Machine-learning estimates, not calculations

| formula | theory | work of separation (WoS) [J/m²] |
|---|---|---|
| film of hexagonal MoN(11-20) on A15 Cr₃Si(111) | ML-predicted r2SCAN+rVV10 | 4.75 |
| film of tetragonal TaP(103) on rhombohedral Bi₃Se₄(0001) | ML-predicted r2SCAN+rVV10 | 0.78 |
| Fm-3m Pb(100) on Pnma Ir3Si4(100) | ML-predicted r2SCAN+rVV10 | 1.69 |
| film of cubic Mo₃Ga(100) on tetragonal Mo₅Si₃(100) | ML-predicted r2SCAN+rVV10 | 4.69 |